Values estimated by a neural network (not calculations):

We ran ML-r2SCAN, without spin-orbit coupling, over all directions on HfTiSnO6 [Pna2_1, no. 33] and found that its CBM effective mass is 2.9 m_e.